Machine-learning estimates, not calculations

compound	space group	case	method	remark	result
4H-silicon carbide	P6₃mc, #186	B–Be defect pair (B(C)–Beᵢ)	estimated HSE	-	binding energy (positive if they attract) (B_C(-1) + Be_i(+2) → B_C–Be_i(+1)) 2.05 eV
hafnia (HfO₂)	Pca2₁, #29	N–Li defect pair (N(O)–Liᵢ)	estimated HSE	-	binding energy (positive if they attract) (N_O(-1) + Li_i(-1) → N_O–Li_i(-2)) 0.05 eV
alpha-quartz silica	P3₂21, #154	P–Fe defect pair (P(Si)–Feᵢ)	ML-predicted HSE	shallow levels aren't counted	transition level above valence band (+1/0) 5.47 eV